Values estimated by a neural network for real and hypothetical materials

[ML-HSE06 on a learned potential's paths] manganese hafnium oxide (MnHfO3) (R3c), migration of the Mn interstitial, ion charge: 2, path: the easiest: migration energy ΔEm = 1.61 eV
[ML-r2SCAN on a learned potential's paths] scandium cobalt boride (Sc3Co11B4) (P6/mmm), B vacancy (V_B) diffusion, path: the easiest: migration energy ΔEm = 2.06 eV
[ML-HSE06 on a learned potential's paths] thulium aluminum oxide (Tm3AlO6) (R-3), Tm vacancy (V_Tm) diffusion, ion charge: 2, path: the easiest: migration energy ΔEm = 2.34 eV
[ML-r2SCAN on a learned potential's paths] Zr9Ti3Co2Ni6O32 (P-1), O migration by the vacancy mechanism, charge: -2, path: the easiest: migration energy ΔEm = 0.90 eV
[ML-r2SCAN on a learned potential's paths] Ca9Ga8Cu2Si16Ni (P-6), Si vacancy (V_Si) diffusion, path: the easiest: migration energy ΔEm = 0.79 eV
[ML-r2SCAN on a learned potential's paths] Mg4Hg3Sn intermetallic (P4/mmm), migration of the Mg interstitial, path: the easiest: migration energy ΔEm = 0.08 eV
[ML-r2SCAN on a learned potential's paths] silver scandium sulfide (AgScS2) (I-42d), migration of the Ag interstitial, ion charge: 1, path: the easiest: migration energy ΔEm = 0.12 eV
[ML-r2SCAN on a learned potential's paths] magnesium manganese oxide (MgMn5O6) (P21), migration of the O interstitial, ion charge: 2, path: the easiest: migration energy ΔEm = 0.70 eV